According to ML-r²SCAN+rVV10 with HSE06 band edges, a Ni3C (01-12) (R-3c)/Cu3NbSe4 (110) (P-43m) Schottky contact (remark: this method failed a lab check) has an n-type Schottky barrier of 0.91 eV.